{"compound": "β-AlIn0.5Ga0.5O3/β-AlIn0.25Ga0.75O3 on β-Al0.75Ga1.25O3(−201)", "method": "an ML model of a dielectric-dependent hybrid + SOC", "remark": "this method failed a lab check", "hole barrier from the first layer into the second [eV]": 0.32}
{"compound": "lead hafnate/BaSn₀.₅Ge₀.₅O₃ heterostructure, pseudomorphic on LaScO₃(001)", "method": "an ML model of a dielectric-dependent hybrid + SOC", "remark": "this method failed a lab check", "hole barrier from the first layer into the second [eV]": 0.92}
{"compound": "Ba0.5Pb0.5Hf0.75Ge0.25O3/SrZrO3 on BaSn0.75Ge0.25O3(001)", "method": "an ML model of a dielectric-dependent hybrid + SOC", "remark": "this method failed a lab check", "hole barrier from the first layer into the second [eV]": 0.88}
{"compound": "Ba₀.₅Pb₀.₅ZrO₃/Sr₀.₅Pb₀.₅HfO₃ heterostructure, pseudomorphic on KTaO₃(001)", "method": "an ML model of a dielectric-dependent hybrid + SOC", "remark": "this method failed a lab check", "hole barrier from the first layer into the second [eV]": -0.03}